Machine-learning estimates, not calculations

monoclinic HfO2 [P21/c], In on Hf's site next to Nb on Hf's site
functional: ML-estimated HSE06
binding energy (positive = bound) for (In_Hf-Nb_Hf)⁰ formed from In_Hf⁻ + Nb_Hf⁺: 0.34 eV